Read every value below as a machine-learned estimate of what the stated method would give, not as a calculation or measurement. Some random noise has been added.

System: the Mo3Si/Ge(001) interface with interstitial O (remark: an idealized interface); functional: estimated r2SCAN; segregation energy (negative when the best interface site is more stable than a site inside the semiconductor): -0.5 eV.
The entry for substitutional Be at the interface of Si(001) with an overlayer of LaCu2 (relaxed from COD 1524225) (remark: an idealized interface) records the estimated r2SCAN solute segregation energy (energy with the dopant at its preferred interface site less that with it in the semiconductor) as -2.06 eV.
The predicted segregation energy (dopant energy at the best interface site minus that inside the semiconductor) for the Ni3B/Si(110) heterointerface hosting Zn occupying one Si site (remark: an idealized interface), using estimated r2SCAN, is -1.65 eV.
Q: What is the estimated r2SCAN interface segregation energy for one Ni atom in an interstitial position at the buried interface of Ta2Si (CuAl2 type)-covered Si(001) (remark: an idealized interface)? A: -2.0 eV.
The interface segregation energy (referenced to the dopant inside the semiconductor, negative if the best interface site attracts it) obtained with estimated r2SCAN for Ge occupying one Si site where TaGe2 meets Si(001) (remark: an idealized interface) is 0.0 eV.
Estimated r2SCAN | substitutional Ga on the Si site sitting between the amorphous Tm0.7Al0.3O0.91N0.39 film and the SiGe3(001) surface (remark: an idealized interface; a learned potential made the glass) | dopant segregation energy (best interface site relative to the semiconductor interior, negative if the interface is preferred) | -0.2 eV
Within the estimated r2SCAN approximation, the interfacial segregation energy (energy at the preferred interface site, taking the semiconductor interior as zero) for a single Ni interstitial at the interface of Si(111) with an overlayer of WNi4 (remark: an idealized interface) takes the value about -2.1 eV.
The best-site segregation energy obtained with estimated r2SCAN for an interstitial C atom placed at the Mo3Si-on-Si(111) interface (remark: an idealized interface) is -1.3 eV.
We report the estimated r2SCAN interfacial segregation energy for substitutional S on the Ge site located at the Ge(001)/YSi boundary (remark: an idealized interface) as -3.58 eV.
Evaluating the interface segregation energy for NbN on Ge(110) with interstitial Fe at the interface (remark: an idealized interface) with estimated r2SCAN gives -3.0 eV.
According to estimated r2SCAN, the segregation energy per atom (most stable interface position minus a position inside the semiconductor) for Sn substituting for Si at the interface of Si(001) with an overlayer of ScB2 (remark: an idealized interface) equals about -0.16 eV.
The estimated r2SCAN functional places the interfacial dopant segregation energy for S at an interstitial site at the plane of contact between Ir and Si(110) (remark: an idealized interface) at -0.06 eV.
